Surrogate-model predictions

[ML-estimated r2SCAN+rVV10] TbZn (110)/niobium arsenide (001): interface separation energy = 3.38 J/m^2
[ML-estimated r2SCAN+rVV10] cobalt disilicide (111)/copper aluminum disulfide (110) (remark: this method failed a lab check: work of separation): interface separation energy = 1.02 J/m^2